At the ML-r2SCAN+rVV10 level, amorphous Ge94Al5Ti1 oxide (remark: a learned potential made the glass) shows a gravimetric density of 3.6 g/cm³.

According to ML-r2SCAN+rVV10, amorphous lanthanum aluminum oxynitride (La₀.₉₂Al₀.₀₈O₁.₃₄₈N₀.₁₀₁) (remark: a learned potential made the glass) has a gravimetric density of 6.0 g/cm³.

At the ML-r2SCAN+U level, NiScO₂ in P6₃/mmc, no. 194 shows a predicted bandgap of 1.4 eV.

At the ML-DFT (r2SCAN) level, a-Si₀.₇₆B₀.₁₃Zr₀.₁₁Ox (remark: a learned potential made the glass) shows a low-frequency dielectric constant of 4.6.

According to ML-DFT (r2SCAN), the largely disordered Ni₃Hf–a-Al₂O₃ interface, interfacial oxygen 2 nm⁻² (remark: a learned potential made the glass; this method failed a lab check) has an effective workfunction Φ_eff of 4.0 eV.

According to ML-HSE06 + spin-orbit coupling, ZnS0.4375Se0.375Te0.1875/In0.4375Al0.5625As0.375P0.625 on GaAs(110) (remark: this method failed a lab check) has a CBO (In₀.₄₃₇₅Al₀.₅₆₂₅As₀.₃₇₅P₀.₆₂₅ relative to ZnS₀.₄₃₇₅Se₀.₃₇₅Te₀.₁₈₇₅) of 0.1 eV.

At the ML-HSE06 + spin-orbit coupling level, In0.375Al0.625P/In0.5Al0.25Ga0.25As on InP(001) (remark: this method failed a lab check) shows a CBO (In₀.₅Al₀.₂₅Ga₀.₂₅As relative to In₀.₃₇₅Al₀.₆₂₅P) of -0.3 eV.

At the ML-DFT (r2SCAN) level, La₂SiIrPt₂Rh₄ in R3̄m, no. 166 shows a ΔHf of -0.8 eV/atom.

According to ML-r2SCAN with HSE06's shift, amorphous silicon zirconium oxynitride (Si₀.₈₇Zr₀.₁₃O₁.₁₇₂N₀.₅₅₂) (remark: a learned potential made the glass; this method failed a lab check) has a predicted optical gap E_opt from Tauc extrapolation of 4.1 eV.

According to ML-r2SCAN+rVV10 with HSE06 band edges, a L12 HfIr₃(100)/rhombohedral Sb₂Te₂Se(0001) stack (remark: this method failed a lab check) has an electron injection barrier of -0.2 eV.

According to ML-DFT (r2SCAN), ReBa₂NaN₄ in P2₁/m, no. 11 has an effective hole mass of 3 m0.

At the ML-DFT (r2SCAN) level, crystalline V3TaN4 on amorphous HfO2 (remark: a learned potential made the glass) shows an unrelaxed interfacial separation energy per unit area of 2.0 J m-2.

According to ML-DFT (r2SCAN), the (101̄7) surface plane of Zr₃B₄C in R3̄m, no. 166 has a vacuum work function of 3.7 eV.

According to ML-r2SCAN+rVV10, C₁₂H₄₄Cl₆N₆O₄ in P1̄, no. 2 has a predicted bandgap of 5.6 eV.

At the ML-r2SCAN+rVV10 level, GaYAsO₅ in Pcca, no. 54 (remark: without LO-TO splitting) shows a highest Γ-point phonon frequency of 869 1/cm.

At the ML-r2SCAN with HSE06's shift level, a-P₀.₆₂Ba₀.₃₈Ox (remark: a learned potential made the glass; this method failed a lab check) shows a predicted optical gap E_opt from Tauc extrapolation of 6.7 eV.

At the ML-DFT (r2SCAN) level, Y6Al4Zn3Ga8Au9 in Fmm2 shows a plasma frequency ωp of 3.7 eV.

According to ML-r2SCAN+rVV10, the (010) surface plane of GaIn₄Mg₁₀Li₅Te₂₀ in Pmn2₁, no. 31 has an E_vac − E_VBM of 5.7 eV.

According to ML-PBEsol + spin-orbit coupling, WTi₃ in P4/mmm, no. 123 has a bulk resistivity at room temperature of 67 uOhm cm.

At the ML-r2SCAN+rVV10 level, an isolated Sb solute atom in Bi in R3̄m, no. 166 shows an enthalpy of solution from the pure element of 0.1 eV.

According to ML-r2SCAN with HSE06's shift, a-Se₀.₄₂Sc₀.₃₅Ge₀.₂₃ (remark: a learned potential made the glass; this method failed a lab check) has a predicted optical gap E_opt from Tauc extrapolation of 1.8 eV.

According to ML-r2SCAN+rVV10, rhombohedral Bi₂Te₂Se(0001) on a tetragonal AlGaAs₂(100) [zincblende (110)] substrate, fit 4 (remark: this method failed a lab check) has a work of separation per unit area of 0.3 J m-2.

According to ML-DD-RSH-CAM, interstitial Pa in MgPa2O6 in P42/mnm (remark: further charges may be stable) has a transition level ε(0/−) measured from the VBM of 5.4 eV.

According to ML-DFT (r2SCAN), FePt3Ga4 in P4/mmm has a shear elastic modulus of 37 GPa.

At the ML-r2SCAN+rVV10 with HSE06 band edges level, a cubic LaPt₂(100)/orthorhombic BaTiO₃(100) stack (remark: this method failed a lab check) shows an electron injection barrier of 0.2 eV.

According to ML-DFT (r2SCAN), SnRhCr₃V in Pnma, no. 62 has a ΔHf of -0.1 eV/atom.

According to an ML model of a dielectric-dependent hybrid + spin-orbit coupling, the interface of YGaO₃ with CaSn₀.₇₅Hf₀.₂₅O₃, (001) orientation, at the in-plane lattice constant of Ba₀.₅Pb₀.₅GeO₃ (remark: this method failed a lab check) has a CBO (CaHf₀.₂₅Sn₀.₇₅O₃ relative to YGaO₃) of -0.7 eV.

According to ML-r2SCAN with HSE06 band edges, a W interstitial (Wᵢ) in WBe₃N₄ in Pmn2₁, no. 31 (remark: further charges may be stable) has a transition level ε(+/0) measured from the VBM of 3.1 eV.

According to ML-r2SCAN+rVV10, amorphous Zr78Ba11Ge7Si4 oxide (remark: a learned potential made the glass) has a gravimetric density of 5.2 g/cm³.

According to ML-DFT (r2SCAN), the (100) surface plane of Pt₆Ni₃Ti₇N₃ in Pm3̄m, no. 221 has a γ_surf of 2.1 J m-2.

At the ML-r2SCAN+rVV10 level, ML BiOI contacted by Ag(100) shows an unrelaxed separation energy per unit area of 0.5 J m-2.

According to an ML model of a dielectric-dependent hybrid + spin-orbit coupling, the interface of Ag₀.₅K₀.₅TaO₃ with SrZrO₃, (001) orientation, at the in-plane lattice constant of LaAlO₃ (remark: this method failed a lab check) has a CBO (SrZrO₃ relative to K₀.₅Ag₀.₅TaO₃) of 1.7 eV.